## BaCoNi11As9 (P42/mmc)
ML-r²SCAN results
ε2^inter(1 eV): 36.1

## tetragonal CoRh₄CuGa₂ (P4/mmm, #123)
ML-r²SCAN results
ε2^inter(1 eV): 29.7